These calculated values have been blurred a little, so none is exact.

The approximate HSE06 value of the migration barrier (in all three dimensions) for diffusion of interstitial Be in garnet Y3Al5O12 (q=+2) is 0.9 eV.
If you need the migration barrier (along [0 0 1]) for diffusion of interstitial vanadium in rutile GeO2 (q=+2, unpaired electrons: 3), approximate r²SCAN gives about 1.3 eV.
Modelling diffusion of interstitial Ta in wurtzite GaN (q=+2, unpaired electrons: 1) with approximate HSE06, one finds that the migration barrier (within the (0 0 1) plane) is 1.6 eV.
Estimated migration barrier (along [0 1 0]) for the Al–vacancy pair moving on the Ga sublattice in β-Ga2O3 (q=-3) (remark: r2SCAN's barrier changed by -0.31 eV from the smaller supercell to the larger, so it may not be converged in the cell's size) (approximate r²SCAN): 2.43 eV.
For diffusion of interstitial Zr in hexagonal BN (q=+2, unpaired electrons: 2), the migration barrier (within the (0 0 1) plane) at the approximate HSE06 level of theory is 0.69 eV.
Entry for the P–vacancy pair moving on the N sublattice in wurtzite GaN (q=+1): approximate r²SCAN migration barrier (in all three dimensions) = 4.06 eV.
The entry for vanadium migration by the vacancy mechanism in NiSi (Pnma, orthorhombic, on Ni's site, paired with a vacancy of Ni) (remark: The search reached its limit of time before it had tried every likely hop, so a lower path is likelier than usual) records the approximate r²SCAN migration barrier (along [0 1 0]) as 2.41 eV.
With exchange and correlation described by approximate HSE06, the migration barrier (in all three dimensions) for diffusion of interstitial W in bixbyite Sc2O3 (q=+6) (remark: r2SCAN's barrier changed by -1.05 eV from the smaller supercell to the larger, so it may not be converged in the cell's size; In r2SCAN a form with the displaced host atom further from the guest, or the host further rearranged, lies up to 1.3 eV below the lowest compact form) is about 2.7 eV.
Modelling the C–vacancy pair moving on the O sublattice in wurtzite BeO (q=-2) (remark: At the highest saddle the closed shell isn't the lowest electronic state) with approximate HSE06, one finds that the migration barrier (within the (0 0 1) plane) is about 5.5 eV.
For diffusion of interstitial vanadium in diamond-cubic Ge (q=+1, unpaired electrons: 4), the approximate HSE06 migration barrier (in all three dimensions) is about 0.6 eV.
Within the approximate r²SCAN approximation, the migration barrier (within the (0 0 1) plane) for diffusion of interstitial vanadium in hexagonal BN (q=+2, unpaired electrons: 3) takes the value about 1.5 eV.
Here the migration barrier (in all three dimensions) for the Si–vacancy pair moving on the Ta sublattice in rock-salt TaC (remark: The lowest form has the vacancy as far from the guest as the definition allows, so they may repel, and be kept together only by the definition) is given by approximate r²SCAN as about 4.2 eV.
